Estimates from a network trained on simulations for known or invented materials (not calculations).

tetragonal Sr<sub>2</sub>InAu<sub>3</sub> (I4/mmm) | ML-r²SCAN | reflectance (633 nm): 60.0 %
tetragonal Cr<sub>4</sub>Cu<sub>2</sub>Sn<sub>4</sub>Sb<sub>3</sub>P<sub>3</sub>Pd<sub>4</sub> (P-4m2) | ML-r²SCAN | reflectance (633 nm): 53.7 %
orthorhombic Ag<sub>2</sub>Au<sub>2</sub>Zn<sub>7</sub> (Imm2) | ML-r²SCAN | reflectance (633 nm): 69.5 %
SnGe2Te3 (Immm) | ML-r²SCAN+rVV10 | reflectance (633 nm): 79.3 %
orthorhombic Pd<sub>2</sub>PtCu<sub>3</sub> (Cmmm) | ML-r²SCAN | reflectance (633 nm): 63.8 %
orthorhombic LaDyHfSn<sub>2</sub>Pd (Amm2) | ML-r²SCAN | reflectance (633 nm): 49.1 %
orthorhombic Sc<sub>3</sub>Mn<sub>2</sub>Ir (Cmmm) | ML-r²SCAN | reflectance (633 nm): 51.2 %
cubic ScCu<sub>3</sub>Ni<sub>4</sub>O<sub>12</sub> (Im-3) | ML-r²SCAN+U | reflectance (633 nm): 29.2 %
orthorhombic Lu<sub>4</sub>Sc<sub>2</sub>Fe<sub>2</sub>Te (Immm) | ML-r²SCAN | reflectance (633 nm): 49.0 %
TaW2MoB4 (I4/mmm) | ML-r²SCAN | reflectance (633 nm): 61.8 %
Nb5Co2NiPt6 (P-1) | ML-r²SCAN | reflectance (633 nm): 60.1 %
orthorhombic Sc<sub>6</sub>S<sub>5</sub>Ag (Immm) | ML-r²SCAN | reflectance (633 nm): 63.4 %
monoclinic YMgLi<sub>4</sub> (C2/m) | ML-r²SCAN | reflectance (633 nm): 68.6 %
hexagonal Nb<sub>2</sub>Ni<sub>3</sub>Cu (P6<sub>3</sub>/mmc) | ML-r²SCAN | reflectance (633 nm): 65.1 %
rhombohedral Sr<sub>2</sub>La<sub>3</sub>Bi<sub>8</sub>Pd<sub>2</sub>Pb<sub>4</sub> (R3) | ML-r²SCAN+rVV10 | reflectance (633 nm): 58.4 %
cubic TmAl<sub>8</sub>Fe<sub>2</sub>Cu<sub>4</sub>Pd<sub>2</sub> (F-43m) | ML-r²SCAN | reflectance (633 nm): 55.1 %
rhombohedral LaPdAl<sub>4</sub>Ge<sub>2</sub> (R-3m) | ML-r²SCAN | reflectance (633 nm): 51.2 %
Cr3SnTe2 (C2) | ML-r²SCAN | reflectance (633 nm): 39.1 %
monoclinic Cu<sub>7</sub>Ir<sub>5</sub> (C2/m) | ML-r²SCAN | reflectance (633 nm): 69.4 %
tetragonal Ho<sub>5</sub>Ag<sub>2</sub>Sb (I4/mcm) | ML-r²SCAN | reflectance (633 nm): 54.9 %
Y4C2AcS (P-6m2) | ML-r²SCAN | reflectance (633 nm): 36.3 %
tetragonal Ti<sub>5</sub>NbPd<sub>4</sub> (P4/mmm) | ML-r²SCAN | reflectance (633 nm): 58.0 %
orthorhombic HfV<sub>15</sub>B<sub>16</sub> (Pmm2) | ML-r²SCAN | reflectance (633 nm): 52.9 %
hexagonal La<sub>4</sub>GeN<sub>2</sub>As (P-6m2) | ML-r²SCAN | reflectance (633 nm): 33.5 %
TiAu2Bi2 (I4/mmm) | ML-r²SCAN+rVV10 | reflectance (633 nm): 60.5 %
orthorhombic Th<sub>5</sub>ZnCdGa<sub>5</sub>As<sub>8</sub> (Pmmn) | ML-r²SCAN+rVV10 | reflectance (633 nm): 46.9 %
cubic Ni<sub>7</sub>Ga (Fm-3m) | ML-r²SCAN | reflectance (633 nm): 67.0 %
tetragonal La<sub>2</sub>In<sub>9</sub>Cu (P4/mmm) | ML-r²SCAN | reflectance (633 nm): 76.3 %
tetragonal Y<sub>2</sub>Sn<sub>4</sub>PdRu<sub>2</sub>W (P-4) | ML-r²SCAN | reflectance (633 nm): 49.0 %
orthorhombic Ca<sub>3</sub>Sr<sub>9</sub>Ag<sub>2</sub> (Immm) | ML-r²SCAN | reflectance (633 nm): 73.8 %
tetragonal Y<sub>2</sub>MnCu<sub>2</sub>SnS<sub>4</sub> (I4<sub>1</sub>/amd) | ML-r²SCAN+rVV10 | reflectance (633 nm): 35.3 %
Sr4La2Ga3Cu3 (R3m) | ML-r²SCAN | reflectance (633 nm): 58.4 %